Estimated by a model fitted to DFT

formula & theory & remark & work of separation [J/m²] \\
\hline
P63/mmc Ru(0001) on P6422 TaSi2(0001) & ML-predicted r²SCAN+rVV10 & - & 5.78 \\
P63/mmc Ru(0001) on Pnma CaTiO3(010) & ML-predicted r²SCAN+rVV10 & this method failed a lab check: work of separation & 1.77 \\